None of the values below was calculated or measured; each is a machine-learned estimate of what the named method would yield. Some random noise has been added.

Method: surrogate r2SCAN; property: interface segregation energy (lowest-energy interface site minus semiconductor bulk site); structure: the Pd_i defect at the interface that Si(110) forms with GdSi (remark: an idealized interface); value: -2.1 eV.
The surrogate r2SCAN result for the dopant segregation energy (best interface site relative to the semiconductor interior, negative if the interface is preferred) of Be at a site normally held by Si at the plane of contact between FeB4 (relaxed from COD 1512396) and Si(110) (remark: an idealized interface) is -1.5 eV.
What does surrogate r2SCAN give for the segregation energy per dopant atom of an interstitial vanadium atom at the interface that Si(001) forms with Ni2In3 (remark: an idealized interface)? -1.36 eV.
At the surrogate r2SCAN level, the energy of segregation (dopant at the optimal interface site minus dopant in the semiconductor) for Sb occupying one Si site at the SiGe(001) face beneath a layer of amorphous Si0.6Ca0.4O1.16N0.29 (remark: an idealized interface; a learned potential made the glass) is -0.05 eV.
[surrogate r2SCAN] The segregation energy for a single Na interstitial at the Si(001) face beneath a layer of Sb (arsenic type) (remark: an idealized interface) is -2.38 eV.
Going by surrogate r2SCAN, the dopant segregation energy (best interface site relative to the semiconductor interior, negative if the interface is preferred) for an interstitial Nb atom sitting between the Ca film and the Si(111) surface (remark: an idealized interface) should be about -1.66 eV.
For the interface segregation energy of one Sc atom in an interstitial position at the Ge(001) face beneath a layer of amorphous SiO2 (remark: an idealized interface; a learned potential made the glass), surrogate r2SCAN yields about -4.2 eV.
When the Te_Si substitutional defect at the interface between ErGa2 (relaxed from COD 1525485) and SiGe(001) (remark: an idealized interface) is treated with surrogate r2SCAN, the segregation energy (minimum dopant energy over interface sites minus its energy within the semiconductor) is -2.5 eV.
Q: What is the surrogate r2SCAN best-site segregation energy for B substituting for Si at the interface of Si(001) with an overlayer of Lu (hcp) (remark: an idealized interface)? A: about -1.3 eV.
The surrogate r2SCAN functional places the interface segregation energy (referenced to the dopant inside the semiconductor, negative if the best interface site attracts it) for Ag at an interstitial site sitting between the Au2Ga (relaxed from COD 1510410) film and the Si(110) surface (remark: an idealized interface) at -2.1 eV.
For P occupying one Si site at the interface between Mo and Si(001) (remark: an idealized interface), the best-site segregation energy at the surrogate r2SCAN level of theory is -0.6 eV.
Going by surrogate r2SCAN, the segregation energy per dopant atom for Zn substituting for Si located at the Si(111)/YGa2 boundary (remark: an idealized interface) should be -1.98 eV.
